Properties predicted by machine learning for materials that may not exist (not calculations):

crystal  space group  case  method  remark  result
Al2Si3Se5S5  Pc  -  ML-hybrid DFT (HSE06)  -  predicted band gap Eg 2.63 eV
Hf4Sr2C3O16  P1  N at the O position (N_O)  ML-hybrid DFT (HSE06)  further charges may be stable  transition level ε(−/0) measured from the VBM 2.29 eV
interface of In0.5Al0.125Ga0.375As with In0.1875Al0.8125As0.6875Sb0.3125, (001) orientation, at the in-plane lattice constant of InP  -  -  ML-HSE06 with spin–orbit coupling  this method failed a lab check  conduction band step from In0.5Al0.125Ga0.375As to In0.1875Al0.8125As0.6875Sb0.3125 0.82 eV
Sc2Pt2Y  P4/nmm  -  ML-DFT (r2SCAN)  -  predicted band gap Eg 0.00 eV
interface of Al0.25Ga0.75N with In0.125Ga0.875N, (0001) orientation, at the in-plane lattice constant of GaN  -  -  ML-HSE06 with spin–orbit coupling  this method failed a lab check  valence band step from In0.125Ga0.875N to Al0.25Ga0.75N -0.35 eV
LuTaO4  P2/c  interstitial O  ML-r2SCAN with HSE06 band edges  further charges may be stable  transition level ε(0/+) measured from the VBM 0.87 eV
NbSrP  P4/nmm  -  ML-r2SCAN+rVV10  -  plasma frequency ωp 2.54 eV
NbCu3Y2  R-3m  -  ML-DFT (r2SCAN)  -  shear elastic modulus 34.3 GPa
CsCo(CS)3  R-3  -  ML-DFT (r2SCAN)  -  E_form -0.28 eV per atom
Sr4O3F2  C2/m  -  ML-DFT (r2SCAN)  -  high-frequency dielectric constant ε∞ (r2SCAN) 2.88
HfIn16Pb7O40  Fmm2  -  ML-DFT (r2SCAN)  -  shear elastic modulus 56 GPa
Th2CH2  P-3m1  -  ML-DFT (r2SCAN)  -  plasma frequency ωp 3.77 eV
SnBa2KF4Br  I4/mcm  -  ML-r2SCAN and r2SCAN+rVV10  -  total (electronic + ionic) dielectric constant 11.6
CrCuP2O6  C2  -  ML-r2SCAN+rVV10  -  bulk elastic modulus 73 GPa
NiCu4Pd5  C2/m  -  ML-DFT (r2SCAN)  -  electron-phonon resistivity at 300 K 5.5 μΩ cm
amorphous Ga–Ge–Se (49 at.% Ga, 39 at.% Ge and 12 at.% Se)  -  -  ML-r2SCAN+D3  a learned potential made the glass  energy of formation (E_form) -0.27 eV per atom